{"formula": "Rh₅As₂", "sg": "P4/mmm, no. 123", "case": "one rhodium and one arsenic atom with their lattice sites swapped, charge: 0", "xc": "ML-r²SCAN", "antisite pair formation energy (nearby sites) [eV]": 2.7}
{"formula": "Sn₃ZrO₈", "sg": "P1̄, no. 2", "case": "one tin and one zirconium atom with their lattice sites swapped, charge: 0", "xc": "ML-r²SCAN", "antisite pair formation energy (nearby sites) [eV]": -0.1}
{"formula": "SrAlMg", "sg": "P6̄m2, no. 187", "case": "one aluminum and one magnesium atom with their lattice sites swapped, charge: 0", "xc": "ML-r²SCAN", "antisite pair formation energy (nearby sites) [eV]": 0.2}
{"formula": "Ni₃P₂Se₈", "sg": "P3̄m1, no. 164", "case": "one phosphorus and one nickel atom with their lattice sites swapped, charge: 0", "xc": "ML-r2SCAN+rVV10", "antisite pair formation energy (nearby sites) [eV]": 2.2}
{"formula": "Ba2Nb3Sb3", "sg": "P-6m2", "case": "Sb and Nb on each other's sites, charge: 0", "xc": "ML-r²SCAN", "antisite pair formation energy (nearby sites) [eV]": 3.6}
{"formula": "CoP", "sg": "Pnma", "case": "Co and P on each other's sites, charge: 0", "xc": "ML-r²SCAN", "antisite pair formation energy (nearby sites) [eV]": 4.1}
{"formula": "Ti₂V₂Co", "sg": "I4/mcm, no. 140", "case": "one cobalt and one vanadium atom with their lattice sites swapped, charge: 0", "xc": "ML-r²SCAN", "antisite pair formation energy (nearby sites) [eV]": 0.4}
{"formula": "LuBi₄In₈", "sg": "I4/mmm, no. 139", "case": "one indium and one bismuth atom with their lattice sites swapped, charge: 0", "xc": "ML-r²SCAN", "antisite pair formation energy (nearby sites) [eV]": 0.1}
{"formula": "InRu₂", "sg": "P6₃/mmc, no. 194", "case": "one ruthenium and one indium atom with their lattice sites swapped, charge: 0", "xc": "ML-r²SCAN", "antisite pair formation energy (nearby sites) [eV]": 1.2}
{"formula": "Mg₆ZnO₈", "sg": "Fm3̄m, no. 225", "case": "one magnesium and one zinc atom with their lattice sites swapped, charge: 0", "xc": "ML-r2SCAN+U", "antisite pair formation energy (nearby sites) [eV]": 0.3}
{"formula": "K₂CuAs", "sg": "Cmcm, no. 63", "case": "one arsenic and one potassium atom with their lattice sites swapped, charge: 0", "xc": "ML-r²SCAN", "antisite pair formation energy (nearby sites) [eV]": 3.5}
{"formula": "Sc₄ZnGa₅", "sg": "P4/mmm, no. 123", "case": "one zinc and one scandium atom with their lattice sites swapped, charge: 0", "xc": "ML-r²SCAN", "antisite pair formation energy (nearby sites) [eV]": 0.9}